Approximate values from a learned model for materials that may not exist:

ML-r2SCAN+rVV10 run on hexagonal CdS (0001)B/hexagonal MoTe2 (0001) (remark: this method failed a lab check) finished: interfacial work of separation = 0.38 J m-2
ML-r2SCAN+rVV10 run on tetragonal MgF2 (101)/tetragonal CoSn2 (101) (remark: this method failed a lab check) finished: interfacial work of separation = 0.39 J m-2